monolayer GeS on PdTe2 by ML-r2SCAN+rVV10 with HSE06 band edges (remark: this method failed a lab check) → electron barrier height 1.44 eV
Mg4Te3S (space group No. 31), F substituting for S by ML-HSE06 hybrid DFT (remark: further charges may be stable) → (+/0) defect level above the top of the valence band 2.34 eV
K2NiF6 (space group No. 229), S substituting for F, at the defect's most favorable μ limit by ML-r2SCAN with HSE06 band edges (remark: further charges may be stable) → defect formation energy at mid-gap 3.14 eV
Y2ZnGa5 (space group No. 107) by ML-r2SCAN meta-GGA → plasma energy ħω_p 4.77 eV
Rh(001) coating on Mo-terminated tungsten carbide-structured MoC(0001) by ML-r2SCAN+rVV10 (remark: this method failed a lab check) → work of interfacial separation per unit area 5.89 J m-2
In0.1875Al0.8125As0.625P0.375/Hg0.0625Cd0.3125Mg0.625S heterojunction, coherently strained to (001)-oriented GaAs by ML-HSE06 + SOC (remark: this method failed a lab check) → VBO (In0.1875Al0.8125As0.625P0.375 − Hg0.0625Cd0.3125Mg0.625S) 1.49 eV
InPO4 (space group No. 82), (101) surface plane, from the bulk band edges by ML-r2SCAN meta-GGA → VBM depth below vacuum 8.96 eV
Lu2Sn2O7(110) (Fd-3m) deposited on SnO(001) (P4/nmm) by ML-r2SCAN+rVV10 with HSE06 band edges → VBO (Lu2Sn2O7 − SnO) -2.84 eV
La4BiO4I (space group No. 12) by ML-r2SCAN meta-GGA → electron band mass 1.35 m₀
V5Si3(101) (I4/mcm)/Mg2Si(111) (Fm-3m) by ML-r2SCAN+rVV10 with HSE06 band edges (remark: this method failed a lab check) → electron barrier height -0.01 eV
Ca5Mg2Zn (space group No. 55), Ca/Zn site exchange, charge: 0 by ML-r2SCAN meta-GGA → close anti-site pair energy 1.06 eV
Sm3Fe6HO14 (space group No. 230) by ML-r2SCAN+U (remark: 4f levels left out) → predicted Eg 2.21 eV
HfNb2Sc3 (space group No. 123) by ML-r2SCAN meta-GGA → plasma energy ħω_p 3.55 eV
Co(0001) on WSi2(110) (molybdenum disilicide structure) by ML-r2SCAN+rVV10 (remark: this method failed a lab check) → work of interfacial separation per unit area 4.39 J m-2
CuRuO4 (space group P2/c), neutral O vacancy, O-rich by ML-r2SCAN meta-GGA → defect formation enthalpy ΔHf 1.46 eV
double-layer Sr2FeO3Br by ML-r2SCAN+rVV10 (remark: this method failed a lab check) → separation work 0.324 J m-2